Surrogate-model predictions for known or invented materials (not first-principles results):

Within ML-r²SCAN+rVV10, the TiS2/ML MoS2 junction is found to have an unrelaxed work of separation W_sep of 0.28 J/m^2.